{"formula": "interface of SrxPb1−xHfO3 (x = 0.5) with PbTiO3 on LaAl0.5Ga0.5O3(001)", "xc": "an ML model of a dielectric-dependent hybrid with spin–orbit coupling", "remark": "this method failed a lab check", "band offset VBM(first layer) − VBM(second layer) [eV]": -0.19}
{"formula": "tetragonal PdAu2O4", "sg": "P4/ncc", "xc": "ML-r2SCAN", "estimated band gap [eV]": 0.00}
{"formula": "Ac4ZrVGe8Pd6", "sg": "Imm2", "xc": "ML-r2SCAN", "modulus of rigidity [GPa]": 44.7}
{"formula": "tetragonal Rb4Pt2BrCl3F8", "sg": "I4/mmm", "xc": "ML-r2SCAN", "K_0 [GPa]": 20.1}
{"formula": "monoclinic Ni3WO6 (11-3) surface", "sg": "P21/c", "xc": "ML-r2SCAN", "γ_surf [J m⁻²]": 1.09}
{"formula": "tetragonal V3Mo2S8", "sg": "I4/m", "xc": "ML-r2SCAN", "K_0 [GPa]": 79}
{"formula": "TiAl2 contact on diamond(110)", "xc": "ML-r2SCAN with HSE06 band edges", "remark": "this method failed a lab check", "Schottky barrier Φ_n [eV]": 4.34}
{"formula": "monoclinic K5MgPdI3O8", "sg": "P21", "xc": "ML-r2SCAN+rVV10", "K_0 [GPa]": 33.8}
{"formula": "IrO2 contact on AlAs(001)", "xc": "ML-r2SCAN", "specific interfacial energy [J m⁻²]": -4.68}
{"formula": "β-Al0.75In0.5Ga0.75O3/β-Al1.5In0.25Ga0.25O3 on β-Al0.5In0.25Ga1.25O3(010)", "xc": "an ML model of a dielectric-dependent hybrid with spin–orbit coupling", "remark": "this method failed a lab check", "band offset CBM(second layer) − CBM(first layer) [eV]": 1.00}
{"formula": "orthorhombic LuFeGe (101) surface", "sg": "Pnma", "xc": "an ML model of the study of adsorption in HSE06 (starting from r2SCAN's structures)", "ΔE_ads(OH) at the HSE06 level [eV]": -2.23}
{"formula": "ML MoSe2 supported on Ti(10-11)", "xc": "ML-r2SCAN+rVV10", "unrelaxed work of separation W_sep [J m⁻²]": 2.52}